Estimates for ideal, clean interfaces

* Ti4O5(100) [I4/m]/PdTe(10-11) [P63/mmc] interface: surrogate r²SCAN+rVV10 work per unit area to separate the interface into two free surfaces 2.2 J/m²
* Nb3Pt(110) [Pm-3n]/Ta5Ge3(110) [I4/mcm] interface: surrogate r²SCAN+rVV10 work per unit area to separate the interface into two free surfaces 5.1 J/m²
* P63/mcm Hf5Si3(0001) on P-3m1 AgScSe2(0001): surrogate r²SCAN+rVV10 (remark: this method failed a lab check: work of separation) work per unit area to separate the interface into two free surfaces 2.6 J/m²
* Ti5Se4(100) [I4/m]/Hf5Si3(10-10) [P63/mcm] interface: surrogate r²SCAN+rVV10 work per unit area to separate the interface into two free surfaces 1.8 J/m²
* ZnIn2Se4(100) [I-4]/GeO2(100) [P42/mnm] interface: surrogate r²SCAN+rVV10 work per unit area to separate the interface into two free surfaces 0.2 J/m²
* TbZn(111) [Pm-3m]/ScAlN2(100) [Pmc21] [wurtzite (11-20)] interface: surrogate r²SCAN+rVV10 (remark: this method failed a lab check: work of separation) work per unit area to separate the interface into two free surfaces 2.1 J/m²
* ThN(100) [Fm-3m]/FeF2(110) [P42/mnm] interface: surrogate r²SCAN+rVV10 (remark: this method failed a lab check: work of separation) work per unit area to separate the interface into two free surfaces 2.3 J/m²
* CuSe2(001) [Pnnm]/AuZn(111) [Pm-3m] interface: surrogate r²SCAN+rVV10 work per unit area to separate the interface into two free surfaces 1.5 J/m²
* P6/mmm BaAg5(10-10) on P63/mmc K3As(10-11): surrogate r²SCAN+rVV10 (remark: this method failed a lab check: work of separation) work per unit area to separate the interface into two free surfaces 0.7 J/m²
* MoO2(001) [P42/mnm]/PrHg(100) [Pm-3m] interface: surrogate r²SCAN+rVV10 work per unit area to separate the interface into two free surfaces 3.1 J/m²
* AlB2(0001) [P6/mmm]/CoSn(10-10) [P6/mmm] interface: surrogate r²SCAN+rVV10 work per unit area to separate the interface into two free surfaces 3 J/m²
* Tc(10-10) [P63/mmc]/Mo2N(001) [I41/amd] interface: surrogate r²SCAN+rVV10 work per unit area to separate the interface into two free surfaces 4.3 J/m²
* Pt(111) [Fm-3m]/BaGeF6(11-20) [R-3m] interface: surrogate r²SCAN+rVV10 (remark: this method failed a lab check: work of separation) work per unit area to separate the interface into two free surfaces 0.4 J/m²
* P6/mmm ScB2(0001) on P21/c LaVO4(010): surrogate r²SCAN+rVV10 (remark: this method failed a lab check: work of separation) work per unit area to separate the interface into two free surfaces 2.8 J/m²
* Nb5B6(010) [Cmmm]/Te2SO7(010) [Pmn21] interface: surrogate r²SCAN+rVV10 (remark: this method failed a lab check: work of separation) work per unit area to separate the interface into two free surfaces 1.1 J/m²
* Cu3Au(100) [Pm-3m]/InGaAs2(001) [P-4m2] [zincblende (100)] interface: surrogate r²SCAN+rVV10 (remark: this method failed a lab check: work of separation) work per unit area to separate the interface into two free surfaces 1.9 J/m²